Surrogate-model predictions

## monoclinic HfO2 (space group P21/c), hydrogen atom at an interstitial site beside a bromine atom occupying an oxygen site
ML-predicted HSE06 results
remark: shallow levels aren't counted
+4/+2 level relative to the VBM: 0.55 eV